Machine-learning estimates, not calculations

[estimated HSE06] α-quartz silicon(IV) oxide, defect pair of an Al substitutional on Si and a Si-site vacancy (remark: shallow levels aren't counted): ε(−3/−2) − Ev = 5.5 eV
[ML-predicted HSE06] B4 zinc monoxide, defect pair of a Si substitutional on Zn and a vanadium interstitial defect (remark: shallow levels aren't counted): ε(+3/+4) − Ev = 1.35 eV
[surrogate HSE06] antiferrodistortive strontium titanium trioxide, defect pair of an As substitutional on O and a N substitutional on O (remark: shallow levels aren't counted): ε(+2/+4) − Ev = 1.7 eV
[ML-estimated HSE06] wurtzite GaN [P63mc], Re on Ga's site next to interstitial Ga (remark: shallow levels aren't counted): ε(+2/+3) − Ev = 1.07 eV